Every entry in this file is a machine-learned estimate of what the listed functional would return, not a calculated or measured result. Some random noise has been added.

The surrogate DFT-HSE06 value of the pair binding energy (neutral pair from neutral constituents, positive means attraction) for a substitutional Br impurity adjacent to Fe at an interstitial site (Br_Ge–Feᵢ) in α-germanium is about 2.05 eV.
Method: surrogate DFT-HSE06; property: complex binding energy (> 0 is attractive) for neutral defects; structure: the (Zn_Si–Au_i) defect complex in hafnium silicate (HfSiO4) (I41/amd); value: 4.0 eV.
The table lists the surrogate DFT-HSE06 total neutral-cluster binding energy for the BeAlV cluster in diamond cubic Si (Fd-3m, no. 227) as 3.1 eV.
If you need the complex binding energy (energy released on pairing) for neutral pair from neutral constituents for P on Sr's site next to interstitial Fe in tetragonal SrTiO3 (I4/mcm), surrogate DFT-HSE06 gives 2.43 eV.
Surrogate DFT-HSE06 E_bind (energy cost of separating the pair) for neutral defects for Nb_C-Agᵢ in cubic carbon (Fd3̄m): 1.8 eV.
